Surrogate-model predictions

Calculations on the nearest-neighbour pair of a single Na interstitial and one N atom in an interstitial position in silicon with estimated HSE06 yield a pair binding energy for a Fermi level at mid-gap of 0.91 eV.
Calculations on Be on Al's site next to interstitial vanadium (V, which isn't a vacancy) in alpha-Al2O3 (space group R-3c) with ML-predicted DFT-HSE06 yield a binding energy (positive if they attract) (Be_Al(-1) + vanadium_i(0) → Be_Al–vanadium_i(-1)) of 0.6 eV.
Calculations on Al on Zn's site next to Ti on Ga's site in crystalline InGaZnO4, with Ga and Zn ordered in rows with surrogate HSE06 yield a Fermi-level-dependent binding energy at the conduction band's bottom of -0.28 eV.
Calculations on the Li_Ga-S_As pair in zinc-blende GaAs with surrogate HSE06 yield a complex binding energy, Li_Ga(-1) + S_As(+1) → Li_Ga–S_As(0) of 0.95 eV.
Calculations on the Sn_Mg substitutional defect as a nearest neighbour of an extra C atom between lattice sites in rock-salt MgO with estimated HSE06 yield a pair binding energy (Sn_Mg(0) + C_i(-2) → Sn_Mg–C_i(-2)) of 1.48 eV.
With ML-predicted HSE06, we obtain for a Ga_Al substitution next to a H atom at an interstitial site in w-AlN a pair binding energy for a Fermi level at the valence band's top of 0.16 eV.
Calculations on Si substituting for O paired with a Ta_Hf substitution in ferroelectric orthorhombic HfO2 with ML-HSE06 yield a pair binding energy at total charge +5 of -0.06 eV.
Calculations on Cu on Zn's site next to interstitial Na in B4 ZnO with ML-predicted HSE06 yield a binding energy (positive if they attract) (Cu_Zn(0) + Na_i(+1) + e⁻ → Cu_Zn–Na_i(0)) of 0.85 eV.
Calculations on interstitial Cu beside interstitial Cl in wurtzite GaN with ML-predicted HSE06 yield a binding energy with pair and constituents neutral of 1.69 eV.
Calculations on one O atom in an interstitial position directly beside Zn at a site normally held by Ga in zinc-blende GaP with ML-predicted HSE06 yield a E_B (neutral) of 0.03 eV.
Calculations on a nearest-neighbor pair of a Cl interstitial and a Na_Zr substitution in monoclinic ZrO2 with ML-HSE06 yield a pair binding energy (Na_Zr(-3) + Cl_i(+1) → Na_Zr–Cl_i(-2)) of 1.62 eV.
Calculations on the Te_O-H_i complex in Si2N2O (space group Cmc21) with surrogate HSE06 yield a pair binding energy (Te_O(0) + H_i(+1) → Te_O–H_i(+1)) of 0.72 eV.
Calculations on Sn on La's site next to interstitial H in hexagonal La2O3 with ML-estimated HSE06 yield a defect-pair binding energy for Sn_La(-1) + H_i(-1) → Sn_La–H_i(-2) of 0.29 eV.
Calculations on the Mg_Si-Pd_C pair in 4H-SiC with estimated HSE06 yield a binding energy when E_F lies at mid-gap of 1.95 eV.
Calculations on La on In's site next to Nb on In's site in bixbyite In2O3 with ML-HSE06 yield a charge-neutral pair binding energy of 0.2 eV.
Calculations on K on Ca's site next to interstitial H in CaF2 (space group Fm-3m) with ML-estimated HSE06 yield an equilibrium binding energy at mid-gap of 0.89 eV.